Output of a DFT surrogate for known or invented materials:

[ML-r2SCAN] LiMg2GaSe4 (I-42m): me* (∥ ab) = 0.248 m0
[ML-r2SCAN] MgBe4O5 (R3m, rhombohedral): me* (∥ ab) = 0.49 m0
[ML-r2SCAN] Mg12Al14O33 (I-4): me* (∥ ab) = 0.49 m0
[ML-r2SCAN+U] ReAuF6 (R-3, rhombohedral): me* (∥ ab) = 4.4 m0
[ML-r2SCAN] AcMgAsO (R-3m, rhombohedral): me* (∥ ab) = 0.48 m0
[ML-r2SCAN] Zn2SnTiP4 (I-4, tetragonal): me* (∥ ab) = 0.71 m0
[ML-r2SCAN] Ba4Ir3NbO12 (R-3m): me* (∥ ab) = 2.25 m0
[ML-r2SCAN] SrGeF (R-3m, rhombohedral): me* (∥ ab) = 0.200 m0
[ML-r2SCAN] K3Al2Br9 (P63/mmc): me* (∥ ab) = 0.49 m0
[ML-r2SCAN] Cs3Hg2ZnF9 (P-3m1): me* (∥ ab) = 0.40 m0
[ML-r2SCAN+rVV10] ZnH2Cl2 (P4_2/mmc, tetragonal): me* (∥ ab) = 0.61 m0
[ML-r2SCAN] NaSr3IrO6 (R-3c, rhombohedral): me* (∥ ab) = 7.8 m0
[ML-r2SCAN] CsTlGa2F8 (I-4, tetragonal): me* (∥ ab) = 1.04 m0
[ML-r2SCAN+rVV10] K4BaBi2 (R-3m, rhombohedral): me* (∥ ab) = 0.144 m0
[ML-r2SCAN] Be2SiGeP4 (I-4): me* (∥ ab) = 0.31 m0
[ML-r2SCAN+rVV10] In2AuGaTe4 (I-42m, tetragonal): me* (∥ ab) = 0.139 m0
[ML-r2SCAN+rVV10] Na2GaCl4F (P4/mmm, tetragonal): me* (∥ ab) = 0.49 m0
[ML-r2SCAN+U+rVV10] CdCl2 (cadmium(II) chloride) (R-3m, rhombohedral): me* (∥ ab) = 0.36 m0
[ML-r2SCAN+rVV10] AgRb2Ca2Br7 (I4/mmm): me* (∥ ab) = 0.37 m0
[ML-r2SCAN] RaMnH9 (P6_3/mmc, hexagonal): me* (∥ ab) = 1.72 m0
[ML-r2SCAN+U+rVV10] RbTeCl3 (P-6m2, hexagonal): me* (∥ ab) = 2.03 m0
[ML-r2SCAN] YLaTeO6 (P312, trigonal): me* (∥ ab) = 0.68 m0
[ML-r2SCAN+rVV10] TcSe7O16F17 (I4/mmm, tetragonal): me* (∥ ab) = 7.8 m0
[ML-r2SCAN] Sn3AsS2O2F3 (R3, rhombohedral): me* (∥ ab) = 2.17 m0